Estimates, from a fitted model

Columns: ML-estimated Vickers hardness H_V [GPa]; ML-estimated bulk modulus [GPa]
ZrTaTiNbVN5 = 17.8 274
Rh0.15Pt2Co5B2 [P4/mbm] = 7.3 252
Ti$_{0.49}$Ca$_{0.51}$B$_2$ = 20.9 168
Yb2SnO [P63/mmc] = 3.30 75
orthorhombic Co$_{0.96}$Fe$_{0.0141}$V$_{0.0009}$Ni$_{0.029}$SbS$_{0.996}$ [Pbca] = 9.8 114
Si$_{0.0466}$Ca$_{0.8845}$Mg$_{2.061}$Al$_{0.008}$ = 2.15 32.7
YbSiPt [Pnma] = 6.6 134
Ta$_{0.8}$Re$_{0.2}$ = 4.66 234
TaZr$_2$ = 2.73 109
cubic Cr$_{0.05}$N$_{0.98}$Zr$_{0.95}$ [Fm$\bar{3}$m] = 20.8 235
Na$_2$GdAl$_3$O$_7$ = 6.9 97
NiPdP$_2$O$_7$ = 7.9 73
RbSiS$_2$ = 1.36 17.8
Tb$_{0.7}$Sm$_{0.3}$Cr$_{0.93}$Ge$_3$ = 5.4 93
Ta$_{1.2}$V$_{0.8}$N$_{0.86}$ = 13.7 276
K2PdRu2 [P-3m1] = 1.93 34.7
Bi$_{2.92}$Mg$_{0.006}$Pb$_{0.014}$Te$_{1.01}$Se$_{1.73}$S$_{0.32}$ = 0.94 42.8
Ti$_{0.7}$Ta$_{0.3}$C = 31.3 271
Ag$_{6.97}$Cu$_{0.03}$PS$_6$ = 0.93 46.7
Ti3Si0.41Ge0.59C2 = 3.35 173
LaYbGa$_2$O$_6$ = 10.6 170
FeInCuPt = 2.81 146
Nb$_{0.69}$Pt$_{0.31}$B$_2$ = 21.2 269
SrAsHO$_4$ = 3.14 63
Ti$_{0.59}$Ta$_{0.41}$C = 31.7 279
Sc$_5$Nd$_3$O$_{12}$ = 10.1 172
PdTa2 = 4.86 216
ordered Sn$_{0.2}$Ge$_{0.8}$O$_2$ = 14.3 228
FeIr3B = 8.6 302
NdPd3P = 4.48 125
Cs$_6$AlAgHg$_9$S$_{14}$ = 0.97 26.1
YH$_{1.786}$Si$_{0.094}$ = 4.67 79